Machine-learning estimates, not calculations

Substitutional Na on the Al sublattice next to substitutional Re on the Al sublattice in wurtzite AlN was studied in ML-estimated HSE06, where its binding energy evaluated at the valence band's top equals 0.11 eV.
Within ML-r2SCAN, interstitial Ru with charge +3 in wurtzite GaN is found to have a rate-limiting migration barrier of 2.04 eV.